ML-DFT-r2SCAN gives Gd4Rh7Si6 (space group Im-3m) a room-temperature resistivity of 51 micro-ohm cm. ML-DFT-r2SCAN gives AuVTe4 (space group P2/m) a room-temperature resistivity of 133 micro-ohm cm.